Provenance: each value below was estimated by a machine-learned model emulating the named method, and none was calculated or measured. Some random noise has been added.

According to ML-estimated r2SCAN, the relaxed work of separation (cost per unit area of detaching the film, with the impurity on the more favourable face) for the Fe(110)/caesium chloride-type RuSi(110) interface with a sheet density of 1.1e15 Cl atoms per cm² (remark: not checked against measurements) equals about 0.6 J/m².
ML-estimated HSE06 predicts the pair stabilization energy (energy saved by combining two neutral defects into a neutral complex) for P on the Si sublattice and one Na atom in place of a host Ge atom side by side in SiGe, ordered as zinc blende (the real alloy is random) to be 2.1 eV.
Turning to Os(0001) on fluorite-type PbF2(110) with C at 13.2 atoms per nm² trapped beneath the film (remark: this method failed a lab check: a work of adhesion's change between two substrates), the ML-estimated r2SCAN+rVV10 work of separation after relaxation amounts to about 0.5 J/m².
Next is an interstitial W atom added to a vacant site bordered by four Sb in substitutional positions in silicon, where ML-estimated HSE06 puts the neutral-interstitial binding energy at 1.5 eV.
With ML-estimated HSE06, the pair binding energy (energy of the isolated neutral defects minus that of the neutral pair) for the first-neighbour pair formed by the N_O substitutional defect and the Y_Cu substitutional defect in Cu2O is about 1.8 eV.
Q: What is the ML-estimated HSE06 pairwise binding energy for substitutional Pt on the Si site immediately neighbouring Li occupying one Si site in SiGe (F-43m) (remark: all defects neutral)? A: about 0.41 eV.
ML-estimated r2SCAN | Pt3Sn(111) on MgF2(101) (rutile structure) with F at 0.38 monolayer coverage where the two meet (remark: not checked against measurements) | work of separation (relaxed separated slabs minus the joined interface, per unit area, with the impurity on its preferred side) | 0.84 J/m²
With exchange and correlation described by ML-estimated r2SCAN, the work of separation after relaxation for an overlayer of In(101) on rock salt-type SrO(001) with 5.0 atoms/nm² of Cl at the buried interface (remark: not checked against measurements) is 0.54 J/m2.
Question: For the C_i defect at an interface site in the HfNi2Si2/Si(001) stack (remark: an idealized interface), what is the interface segregation energy (lowest-energy interface site minus semiconductor bulk site) in ML-estimated r2SCAN? Answer: about -2.8 eV.
Entry for the defect in Si (Fd-3m) made by adding the Hf_i defect to a vacancy whose nearest neighbours include two C: ML-estimated HSE06 sequential binding energy (energy with which the preformed neutral cluster holds one further neutral interstitial) = 5.89 eV.
When a single Pt atom replacing Si with Zr substituting for Si as its nearest neighbour in SiGe is treated with ML-estimated HSE06, the neutral-state binding energy is 1.1 eV.
The ML-estimated r2SCAN+rVV10 functional places the relaxed work of separation for Sb(0001)/Ta-ended Ta2N(10-11) (ε-Fe2N structure) with 8.5e14 F atoms per square centimetre between film and substrate (remark: this method has passed no lab check, and failed one on pairs that react) at 0.7 J/m2.
Applied to a cluster of one N and two Ge substituted next to a vacancy in silicon, ML-estimated HSE06 gives the total neutral-cluster binding energy as about 3.7 eV.
Within the ML-estimated HSE06 approximation, the binding energy for substitutional Al on the Ge site as a nearest neighbour of La at a site normally held by Ge in SiGe (F-43m) (remark: all defects neutral) takes the value 0.6 eV.
ML-estimated HSE06 predicts the defect-defect binding energy for the O interstitial as a nearest neighbour of Pt substituting for Si in Si (Fd-3m) (remark: all defects neutral) to be 0.59 eV.
Based on ML-estimated HSE06, the binding energy (separated minus paired, all defects neutral) for germanium containing the S_i defect and a single Al interstitial as nearest neighbours is estimated at 1.17 eV.
Note on the nearest-neighbour pair of a single W interstitial and a substitutional Ru atom in diamond: neutral binding energy (referenced to the two isolated neutral defects, positive if pairing is favoured) with ML-estimated HSE06 is 4.0 eV.
If ML-estimated r2SCAN is used for Cu(111) on ilmenite-type ZnTiO3(0001) with O at a dose of 9.0e14 cm^-2 trapped beneath the film (remark: not checked against measurements), the resulting interfacial work of separation (both surfaces relaxed, impurity retained by the one that binds it more strongly) is 0.7 J/m².
